Pb(111) in contact with CrB-structured NbB(010); ML-r2SCAN+rVV10 (remark: this method failed a lab check); work of separation: 2.60 J/m²